Calculated results with some random noise added

approximate HSE06 gives the Al_Zn-Li_Zn pair in crystalline InGaZnO4, with Ga and Zn ordered in rows a binding energy in the neutral charge state of 2.48 eV.
approximate HSE06 predicts that Ar_i in the 0 charge state in CaF2 (fluorite-type) has a long-range migration barrier (in all three dimensions) of 0.94 eV.
approximate HSE06 predicts that substitutional Ag on the Zn sublattice paired with Al in place of one Zn atom in wurtzite ZnO has a transition level above valence band (+1/0) of 0.63 eV.
approximate r2SCAN gives interstitially diffusing Li [+1] in monoclinic HfO2 a kinetic barrier to long-range diffusion (within the (1 0 0) plane) of 0.87 eV.
approximate HSE06 predicts that the Si-on-In substitution immediately neighbouring an empty In lattice site in zinc-blende InP (space group F-43m) (remark: Si_In–v_In can rearrange into a lower defect) has a thermodynamic charge transition level (-1/-2) from the valence band of 0.92 eV.
approximate HSE06 predicts that B replacing a N atom paired with B replacing a N atom in hexagonal BN has a transition level above valence band (+1/0) of 0.63 eV.
approximate r2SCAN gives the +1 state of Mn_int in SiC (space group F-43m) (3C) (remark: At the highest saddle the closed shell isn't the lowest electronic state; If the spin changes on the way, to 4 unpaired electrons, the barrier in r2SCAN could be as low as 2.45 eV; If the spin changes on the way, to 4 unpaired electrons, the barrier in HSE06 could be as low as 2.24 eV; If the spin changes on the way, to 2 unpaired electrons, the barrier in r2SCAN in the smaller cell could be as low as 3.25 eV) a long-range migration barrier (in all three dimensions) of 3.84 eV.
approximate HSE06 predicts that a Si_Al substitution beside substitutional Si on the Al sublattice in α-Al2O3 (remark: some electrons of Si_Al(-3) may be the host's own) has a binding energy evaluated at the conduction band's bottom of 0.7 eV.
approximate r2SCAN gives F in interstitial configuration, q = +1 in MgO (rock-salt) (remark: At the highest saddle the closed shell isn't the lowest electronic state) a migration barrier (in all three dimensions) of 2.33 eV.
approximate r2SCAN gives the +3 state of Ga_i in bixbyite In2O3 a diffusion barrier (in all three dimensions) of 0.6 eV.
approximate HSE06 predicts that an extra, interstitial H atom in wurtzite AlN has a transition level above valence band (+1/-1) of 3.21 eV.
approximate HSE06 gives a Be atom occupying a C site paired with a vacant C site in C (space group Fd-3m) (remark: Be_C–v_C(-3) may not be converged) a -2/-3 level below the conduction band minimum of 0.69 eV.
approximate HSE06 gives the N vacancy in Si2N2O (space group Cmc21) (remark: v_N(+3) can rearrange into a lower defect; v_N can rearrange into a lower defect) a CBM-referenced depth of ε(+3/+1) of 6.19 eV.
approximate HSE06 gives In on Cd's site next to a vacancy of Cd in zinc-blende CdTe a charge-neutral pair binding energy of 1.66 eV.
approximate HSE06 gives diffusing Fe interstitials with charge +3 in YF3 (space group Pnma) (orthorhombic, unpaired electrons: 5) a migration barrier (along [0 1 0]) of 1.86 eV.
approximate HSE06 predicts that substitutional Zn on the Ga site paired with Mg at a site normally held by Ga at nearest-neighbour distance in zinc-blende GaP (space group F-43m) has an association energy for Mg_Ga(-1) + Zn_Ga(-1) → Mg_Ga–Zn_Ga(-2) of -0.43 eV.
approximate HSE06 gives a complex of boron replacing a silicon atom and indium on the silicon site in c-Si a 0/-1 ionization level above the VBM of 0.6 eV.
approximate HSE06 predicts that a complex of S replacing a N atom and the Ga vacancy in wurtzite GaN (space group P63mc) (remark: S_N–v_Ga can rearrange into a lower defect) has a binding energy, neutral complex from neutral partners of 4.03 eV.
approximate HSE06 predicts that a vacancy of O next to interstitial H in quartz-type GeO2 (remark: v_O–H_i(+3) may not be converged) has a ε(+3/+1) referenced to the valence band edge of 2.14 eV.
approximate HSE06 predicts that the Hf_Si-V_O complex in α-quartz SiO2 (remark: Hf_Si–v_O(+2) may not be converged) has a binding energy (positive if they attract) (Hf_Si(0) + v_O(+2) → Hf_Si–v_O(+2)) of 1.61 eV.
approximate HSE06 gives the H interstitial [+1] in Ge (space group Fd-3m) (diamond-cubic) a migration energy (in all three dimensions) of 0.6 eV.
approximate HSE06 predicts that the nearest-neighbour configuration of H at an interstitial site and substitutional Ta on the Mo site in molybdenite (MoS2) (space group P63/mmc) has a binding energy for Ta_Mo(-1) + H_i(+1) → Ta_Mo–H_i(0) of 1.03 eV.
approximate HSE06 predicts that substitutional carbon on the oxygen sublattice paired with magnesium replacing a hafnium atom in HfZrO4 (space group Pc) (an ordered alloy) has a transition level above valence band (+2/-1) of 3.77 eV.
approximate HSE06 gives boron in place of one silicon atom paired with hafnium substituting for silicon in β-Si3N4 (remark: some electrons of B_Si–Hf_Si(-2) may be the host's own) a reaction energy gain for B_Si(-1) + Hf_Si(-1) → B_Si–Hf_Si(-2) of -0.06 eV.